Surrogate-model predictions

| Crystal | Space group | Case | Method | Result |
|---|---|---|---|---|
| alpha-Al2O3 | R-3c | Be on Al's site next to Ti on Al's site | ML-estimated hybrid DFT (HSE06) | binding energy (positive if they attract) (Be_Al(-1) + Ti_Al(0) → Be_Al–Ti_Al(-1)) 0.21 eV |
| cubic indium oxide | - | barium–carbon defect pair (BaIn–CO) | ML-predicted hybrid DFT (HSE06) | binding energy (positive if they attract) (Ba_In(-1) + C_O(+4) → Ba_In–C_O(+3)) 1.99 eV |
| zinc-blende indium phosphide | - | boron–germanium defect pair (BIn–GeIn) | ML-predicted hybrid DFT (HSE06) | binding energy (positive if they attract) (between neutral defects) -0.08 eV |
| anatase (titanium dioxide) | - | nitrogen–sodium defect pair (N(O)–Na(i)) | estimated hybrid DFT (HSE06) | binding energy (positive if they attract) (Fermi level at mid-gap) -0.32 eV |